Neural-network predictions for possibly hypothetical materials

Compound & Method & Valence offset (film less substrate) [eV] \\
\hline
tetragonal Cu$_2$S(101)/cubic AlP(110) heterointerface & ML-r2SCAN+rVV10 with HSE06 band edges & 0.42 \\
4H-CdBr$_2$(0001) [4H polytype]/orthorhombic PbBr$_2$(001) heterointerface & ML-r2SCAN+rVV10 with HSE06 band edges & -1.04 \\